crystal; symmetry; system; theory; specific surface energy [J/m^2]
PdLaF5; Pca21; (010) surface; ML-DFT-r2SCAN; 0.47
RuPdZnAl intermetallic; No. 194; (10-14)-oriented surface; ML-DFT-r2SCAN; 1.88
Cs8OI3Br3 (01-12); No. 166; -; ML-r²SCAN+rVV10; 0.18
CsCuPTeSe2 (100); No. 14; -; ML-DFT-r2SCAN; 0.12
Na4Hf2TcF16; P-31m; (11-20) surface; ML-DFT-r2SCAN; 0.37
PaAl2 intermetallic; No. 63; (130)-oriented surface; ML-r²SCAN+rVV10; 1.71
Nb3SC (131); No. 63; -; ML-DFT-r2SCAN; 1.70
aluminum copper silicide (AlCu2Si2); No. 139; (102)-oriented surface; ML-DFT-r2SCAN; 0.94
Co24Pt2Au intermetallic; No. 63; (100)-oriented surface; ML-r²SCAN+rVV10; 2.39
Be4TeSe3 (11-21); No. 156; -; ML-r²SCAN+rVV10; 0.69
indium rhodium sulfide (InRh3S4); No. 156; (0001)-oriented surface; ML-r²SCAN+rVV10; 0.51
Ti3Ga2N2; P-3m1; (0001) surface; ML-DFT-r2SCAN; 1.08